Learned estimates of DFT results for known or invented materials (not calculations):

Crystal & Space group & Theory & Maximum plasma energy ħω_p [eV] \\
\hline
triclinic Ba2In4GaNi2Ge3Rh & P-1 & ML-DFT (r2SCAN) & 3.9 \\
Zn2BaN & Immm & ML-r²SCAN+rVV10 & 4.6 \\
Pt8B2As & P4/mmm & ML-DFT (r2SCAN) & 3.7 \\
monoclinic ordered In3.5Ga0.5Bi & C2/c & ML-r²SCAN+rVV10 & 5.5 \\
triclinic Sn2CoPr & P-1 & ML-DFT (r2SCAN) & 1.9 \\
rhombohedral Ca7La6 & R-3m & ML-DFT (r2SCAN) & 1.6 \\
tetragonal CoFeTi2 & P4/mmm & ML-DFT (r2SCAN) & 4.9 \\
Au2AgZn & P4/mmm & ML-DFT (r2SCAN) & 8.8 \\
orthorhombic Mg3S & Ama2 & ML-DFT (r2SCAN) & 4.7 \\
monoclinic Pt2Pd5Ni5 & C2/m & ML-DFT (r2SCAN) & 5.2 \\
Y2Pt & I4/mmm & ML-DFT (r2SCAN) & 4.2 \\
tetragonal In2ScBa & P4/mmm & ML-DFT (r2SCAN) & 4.4 \\
monoclinic InMg6Sc & C2/m & ML-DFT (r2SCAN) & 4.8 \\
tetragonal InPtRhZr & I-4m2 & ML-DFT (r2SCAN) & 2.8 \\
orthorhombic Al12Mn2Sr4Ba3 & Cmmm & ML-DFT (r2SCAN) & 2.3 \\
monoclinic Ga3Ag3Si2 & C2/m & ML-DFT (r2SCAN) & 6.5 \\
orthorhombic Mn3Fe4Ge2Cu2 & Immm & ML-DFT (r2SCAN) & 4.1 \\
Fe2CoZn6 & Fmmm & ML-DFT (r2SCAN) & 5.8 \\
hexagonal IrAgInScBa5 & P-6m2 & ML-DFT (r2SCAN) & 1.7 \\
tetragonal Sn3Ni2CuCo3S12 & P-4m2 & ML-r²SCAN+rVV10 & 0.7 \\
tetragonal Pt4MgY2P3 & P-4m2 & ML-DFT (r2SCAN) & 3.7 \\
tetragonal ZnIrNiMg & I4/mmm & ML-DFT (r2SCAN) & 5.7 \\
orthorhombic InWAs2 & Pmn2_1 & ML-DFT (r2SCAN) & 3.7 \\
ScIrAl6 & Cmmm & ML-DFT (r2SCAN) & 5.4 \\